Estimates, from a fitted model

Columns: ML-estimated band gap [electron volts]; ML-estimated average volume per atom [Å³/atom]; ML-estimated thermal conductivity λ [W/(m K)]; ML-estimated linear thermal expansion coefficient [10⁻⁶ K⁻¹]
Zn2.7Cu0.3Sb4O6F6: 3.16, 14.4, 1.68, 13
TmBa2SbS5: 2.25, 27, 0.76, 13
Ba3Ga2WO9: 3.50, 13.8, 2.50, 11
In1.74Cu0.26Se2.85: 1.18, 27, 2.03, 10
CsP0.94Nb0.06F6: 5.49, 17.3, 1.14, 32
TbAs4: 0.52, 22, 2.26, 11
Bi3IIn2S1.4Se5.6: 1.30, 28, 0.456, 15
Ag3GeTe3 (C2/m): 0.68, 27, 0.305, 18